Calculated results with some random noise added

Task: estimate the approximate r2SCAN result for Zn_int^0 in ZrO2 in P42/nmc (tetragonal) (remark: The r2SCAN search in the smaller supercell gave a path whose top lies 0.3 eV above this path's highest saddle in that same cell; With this defect the whole of the smaller supercell can distort from the tetragonal structure, and fall in r2SCAN by 1.5 eV; The lowest form's or the saddle's largest moves, in the smaller cell and then in HSE06, add up to over 0.8 Å, so HSE06's value is less sure).
Answer: diffusion barrier (within the (0 0 1) plane) 1.09 eV

Task: estimate the approximate HSE06 result for the nearest-neighbour configuration of the In_Ga substitutional defect and the N vacancy in wurtzite GaN.
Answer: binding energy (positive if they attract) (In_Ga(0) + v_N(0) → In_Ga–v_N(0)) 0.86 eV